Approximate values: calculated results with some random noise added.

Modelling Se in a void on the film side of the a-Ti0.50Si0.50/Si interface (wide sample 2, site 2, coordinated by 3 Ti and 7 Si) with approximate r²SCAN (VASP, relaxed), one finds that the E_seg relative to the bulk is -2.02 eV.
Our approximate hybrid DFT (HSE06) estimate of the metastable (5+/4+) thermodynamic transition level below the conduction band edge for a La–C defect pair (LaHf–CO) in ordered Hf0.5Zr0.5O2 (Pc, an ordered alloy) (remark: the host may rearrange around C_O–La_Hf(+5); C_O–La_Hf(+5) may not be converged) is about 1.84 eV.
Our approximate r²SCAN+rVV10 with HSE06 band edges estimate of the conduction band offset ΔEc (positive if lower in the bottom layer) for a bilayer with PtSTe on top of phosphorene is 0.0 eV.
When Ga migration by the vacancy mechanism in GeO2 (P42/mnm, rutile, on Ge's site, paired with a vacancy of Ge, charge -5) (remark: The guest and the vacancy have formal charges of one sign, so they may repel, and be kept together only by the definition) is treated with approximate DFT (r2SCAN), the upper bound on the 3D migration barrier is about 2.66 eV.
The approximate DFT (r2SCAN) functional places the work of separation with slabs frozen at the interface geometry for a film of Mo3Ir on a-Al2O3 (remark: a learned potential made the glass) at 2.4 J m-2.
Applied to Cmcm CaAg (001)/P4/nmm PrOI (001) (remark: this method failed a lab check: a barrier's change between two metals on one substrate; 4f levels left out), approximate r²SCAN+rVV10 with HSE06 band edges gives the barrier height ΦBn as about 0.5 eV.
If you need the complex binding energy for (S_O-V_Hf)^{4+} formed from S_O^{4+} + V_Hf^{0} (> 0 is attractive) for a vacancy–S defect pair (VHf–SO) in monoclinic hafnium(IV) oxide (remark: the host may rearrange around S_O–v_Hf(+4); S_O–v_Hf can rearrange into a lower defect; the host may rearrange around v_Hf(0)), approximate PBE0 gives about 8.66 eV.
In this work, the valence band offset ΔEv (positive if lower in the substrate) for P-3m1 CaZn2As2 (0001) grown on Fd-3m C (110) at the approximate r²SCAN+rVV10 with HSE06 band edges level is about 1.10 eV.
